Surrogate-model predictions

1. Pm-3m Ti3AlN(110) on F-43m InAs(110): estimated r2SCAN+rVV10 (remark: this method failed a lab check: work of separation) work of separation 2.66 J/m²
2. P4/mmm FeNi(101) on P42/mnm IrO2(100): estimated r2SCAN+rVV10 work of separation 4.06 J/m²
3. Pm-3m BaMoO3(100) on Fm-3m K2Te(111): estimated r2SCAN+rVV10 (remark: this method failed a lab check: work of separation) work of separation 0.52 J/m²
4. film of hexagonal LaGa2 (10-12) on tetragonal AlInAs2 (100) [zincblende (110)]: estimated r2SCAN+rVV10 (remark: this method failed a lab check: work of separation) work of separation 1.59 J/m²